Rough figures, taken from calculations and perturbed at random.

The approximate r2SCAN meta-GGA result for the metastable transition level above valence band (+1/0) of the (F_O + H_i) complex in monoclinic zirconium(IV) oxide (P21/c) is 1.8 eV.
Checked the approximate HSE06 hybrid DFT transition level below conduction band (+3/+1) for the (P_Si + Va_O) complex in zircon-type ZrSiO4 and got 4.2 eV.
We report the approximate r2SCAN+rVV10 with HSE06 band edges hole barrier for the pyrite-type PdAs2 (100)/PbFCl-type NdSF (001) contact (remark: this method failed a lab check: a barrier's change between two metals on one substrate; 4f levels left out) as about 1.89 eV.
If approximate r2SCAN+rVV10 with HSE06 band edges is used for BN/MoTe2 bilayer (remark: this method failed a lab check: barrier for holes), the resulting hole barrier from the lower sheet into the upper is 1.8 eV.
According to approximate PBE0, the transition level above valence band (+7/+5) for the (C_O + F_O) complex in monoclinic hafnium(IV) oxide (P21/c) (remark: C_O–F_O(+7) has rearranged away from the named sites; C_O–F_O(+7) may not be converged; C_O–F_O(+5) may not be converged) equals 2.1 eV.
The approximate r2SCAN meta-GGA prediction for the segregation energy per defect of a Σ5(310) grain boundary in Cu with C in hole 1 is -0.61 eV.
Approximate r2SCAN meta-GGA puts the free energy of segregation to grain boundaries for a solid solution of zinc in copper at a temperature of 650 K at about -0.01 eV.
This section concerns trigonal SiO2 (01-11) deposited on cubic In2O3 (100), whose conduction offset (film less substrate) in approximate r2SCAN+rVV10 with HSE06 band edges is about 3.19 eV.
Our approximate r2SCAN meta-GGA estimate of the metastable transition level above valence band (-1/-2) for the (Al_Si + Cu_i) complex in α-quartz silicon(IV) oxide (P3221) (remark: the host may rearrange around Al_Si–Cu_i(-2)) is 4.98 eV.
This section concerns Au (001) deposited on B-terminated ScB2 (0001), whose work of separation in approximate r2SCAN+rVV10 is about 3.07 J/m².
For reference, the approximate r2SCAN meta-GGA lowest energy found relative to the nearest pair (charge -2, 5.01 Å apart) for Te on As's site next to a vacancy of Ga in CuAu-I ordered InGaAs2 (P-4m2, an ordered alloy) is about 0.7 eV.
For reference, the approximate HSE06 hybrid DFT conduction band offset (Ge less Si) for the interface between Ge and the Si(110) substrate is about -0.08 eV.
The transition level above valence band (0/-1) obtained with approximate HSE06 hybrid DFT for the (Va_Se + Va_Se) complex in 2H-tungsten(IV) selenide is 0.9 eV.
In the case of Ca diffusing interstitially in bixbyite diindium trioxide (charge state +2), the migration barrier (in all three dimensions) from approximate HSE06 hybrid DFT is 1.06 eV.
Property: hole barrier from the lower sheet into the upper; system: Ca(OH)2/WSe2 bilayer (remark: this method failed a lab check: barrier for holes); approximate r2SCAN+rVV10 with HSE06 band edges value: about 1.04 eV.
In the case of In_Si in layer 1 of the a-Ti0.50(Si,Ge)0.50/Si0.5Ge0.5 contact (wide sample 9, site 2, coordination: 1 Ti, 1 Ge, 3 Si), the segregation energy from the bulk from approximate HSE06 with spin–orbit coupling is about -1.23 eV.
The approximate r2SCAN meta-GGA migration barrier (along [0 0 1]) for Na diffusing interstitially in polar orthorhombic hafnium(IV) oxide (charge state +1) (remark: 2 of the search's elastic bands or relaxations gave no result, which could hide a lower path) is 1.64 eV.
If approximate r2SCAN+rVV10 with HSE06 band edges is used for the orthorhombic ScSi (001)/rhombohedral Bi2Te2Se (0001) contact (remark: this method failed a lab check: a barrier's change between two metals on one substrate), the resulting hole barrier is 1.53 eV.
